Machine-learning estimates, not calculations

alpha-quartz SiO2 (P3221), S_O substitution beside F replacing an O atom
functional: ML-predicted HSE06
pair binding energy at total charge -1: 0.72 eV

HfO2 (Pca21), extra K atom between lattice sites directly beside the C-on-O substitution
functional: ML-predicted HSE06
binding energy for E_F pinned at mid-gap: 0.64 eV

4H-SiC (P63mc), interstitial Co next to interstitial Fe
functional: estimated HSE06
remark: shallow levels aren't counted
+3/+2 level, VBM-referenced: 0.2 eV

wurtzite ZnO, substitutional Ge on the Zn site with an extra Cl atom between lattice sites as its nearest neighbour
functional: estimated HSE06
remark: shallow levels aren't counted
ε(+3/+1) − E_V: 1.64 eV

bixbyite In2O3, nearest-neighbor pair of a Sr_In substitution and Ca at an In site
functional: ML-HSE06
complex binding energy with E_F at the conduction band's bottom: -0.43 eV

MgO (Fm-3m), Mn on Mg's site next to interstitial O
functional: surrogate HSE06
remark: shallow levels aren't counted
+3/+2 charge-state transition energy above the VBM: 0.18 eV

α-Al2O3 (R-3c), 1NN complex of Be occupying one Al site with the O monovacancy
functional: ML-estimated HSE06
energy lowering upon pairing, Be_Al(-1) + v_O(0) → Be_Al–v_O(-1): 0.14 eV

ZB GaAs, Ag on Ga's site next to Mg on Ga's site
functional: estimated HSE06
remark: shallow levels aren't counted
energy of the 0/-1 transition above the valence band top: 0.1 eV

wurtzite AlN, complex of lithium in place of one aluminum atom and tin substituting for aluminum
functional: ML-HSE06
remark: shallow levels aren't counted
0/-1 charge-state transition energy above the VBM: 1.34 eV

Hf0.5Zr0.5O2 in hafnia's polar orthorhombic form, with Hf and Zr in alternate (001) planes, Sc_Zr-Ti_Zr pair
functional: estimated HSE06
remark: shallow levels aren't counted
(-1/-2) level measured from the valence band maximum: 3.97 eV

crystalline InGaZnO4, with Ga and Zn ordered in rows, B at an In site next to a V_Zn vacancy
functional: ML-HSE06
binding energy (positive if they attract) (between neutral defects): 0.59 eV

m-ZrO2, first-neighbour pair formed by C on the O sublattice and a single Sb atom replacing Zr
functional: estimated HSE06
binding energy (positive if they attract) (between neutral defects): 2.25 eV

β-Si3N4, carbon atom occupying a nitrogen site next to indium in place of one silicon atom
functional: surrogate HSE06
binding energy (Fermi level at the valence band's top): 1.27 eV

zinc-blende InP, Ag_In substitutional defect and substitutional P on the In site on neighbouring sites
functional: ML-estimated HSE06
binding energy of the complex formed via Ag_In(-2) + P_In(+2) → Ag_In–P_In(0): 1.26 eV

bulk 2H-MoS2, nearest-neighbour configuration of substitutional F on the S site and the Sn_Mo substitutional defect
functional: surrogate HSE06
binding energy (positive if they attract) (F_S(0) + Sn_Mo(-1) → F_S–Sn_Mo(-1)): 1.46 eV

wurtzite GaN, complex of substitutional tungsten on the gallium sublattice and interstitial hydrogen
functional: ML-predicted HSE06
reaction energy gain for W_Ga(0) + H_i(+1) → W_Ga–H_i(+1): 1.3 eV

α-Ge, single Li interstitial and the F interstitial on neighbouring sites
functional: estimated HSE06
binding energy with the Fermi level at the conduction band's bottom: 0.55 eV

silicon, extra Cl atom between lattice sites and the Pt-on-Si substitution on neighbouring sites
functional: ML-predicted HSE06
remark: shallow levels aren't counted
transition level above valence band (+1/0): 0.58 eV

CdTe (F-43m), P(i) in charge state +5, zinc-blende
functional: estimated r2SCAN
activation energy for migration: 1.72 eV

hafnon, HfSiO4, La on Hf's site next to P on Hf's site
functional: surrogate HSE06
remark: shallow levels aren't counted
0/-2 level relative to the VBM: 4.84 eV

zinc-blende AlAs (F-43m), Mo on Al's site next to Te on As's site
functional: ML-HSE06
association energy for Mo_Al(+1) + Te_As(+1) → Mo_Al–Te_As(+2): -0.16 eV

tetragonal SrTiO3, nearest-neighbour configuration of a vacancy on the Sr sublattice and Ca at a site normally held by Ti
functional: ML-HSE06
complex binding energy, Ca_Ti(-2) + v_Sr(-2) → Ca_Ti–v_Sr(-4): -0.19 eV

zinc-blende SiGe, B on Si's site next to P on Si's site, an ordered alloy
functional: ML-estimated HSE06
complex binding energy for total charge 0: 0.28 eV

Si2N2O, Se_N–V_N complex in the 0 charge state, orthorhombic
functional: ML-predicted r2SCAN
migration energy: 4.54 eV